BaAs2RhPb3 (space group I4mm) | ML-DFT (r2SCAN) | colour CIELAB (L*): 77.3
SnIrCr (space group P-62m) | ML-DFT (r2SCAN) | colour CIELAB (L*): 74.4
MnW4Si2 (space group Immm) | ML-DFT (r2SCAN) | colour CIELAB (L*): 78.6
Sn12Co16Ga3AlBa8 (space group P4/mmm) | ML-DFT (r2SCAN) | colour CIELAB (L*): 72.8
Pd3Ir2Sn6Ga15Zn9 (space group P-4m2) | ML-DFT (r2SCAN) | colour CIELAB (L*): 86.1
GaPt9Mn2 (space group P4/mmm) | ML-DFT (r2SCAN) | colour CIELAB (L*): 82.4
BaSc6Si6Pd5 (space group P-62m) | ML-DFT (r2SCAN) | colour CIELAB (L*): 75.0
InCo2V (space group P4/mmm) | ML-DFT (r2SCAN) | colour CIELAB (L*): 80.1
Ga3AgCu4 (space group Pmma) | ML-DFT (r2SCAN) | colour CIELAB (L*): 86.0
Ti3Ga7CoAu3 (space group P4/m) | ML-DFT (r2SCAN) | colour CIELAB (L*): 77.7
CuPd2Nb (space group I4/mmm) | ML-DFT (r2SCAN) | colour CIELAB (L*): 78.8
Co2Al4Pt3La2 (space group Cmmm) | ML-DFT (r2SCAN) | colour CIELAB (L*): 78.3